Surrogate-model predictions (not calculations):

According to ML-r²SCAN with HSE06 band edges, a Li monovacancy (V$_{Li}$) in Li$_{3}$NaGeO$_{4}$ (No. 88) (in the growth limit that most favours this defect) (remark: further charges may be stable) has a formation energy with Fermi level in mid gap of 0.70 eV.

At the ML-r²SCAN with HSE06 band edges level, a C-on-N substitution (C$_{N}$) in BeLiN (No. 14) (in the growth limit that most favours this defect) (remark: further charges may be stable) shows a formation energy with Fermi level in mid gap of 1.85 eV.

According to an ML model of the study of a defect (r²SCAN, against HSE06's band edges), Fe on Ga's site in GaAl3P4 (P-43m) (remark: further charges may be stable) has a defect's formation energy in mid-gap, under the growth that favours it of 1.45 eV.

According to ML-r²SCAN with HSE06 band edges, Mg on Fe's site in FeNbO4 (C2/c) (in the growth that favours it most) (remark: further charges may be stable) has a formation energy with Fermi level in mid gap of 0.80 eV.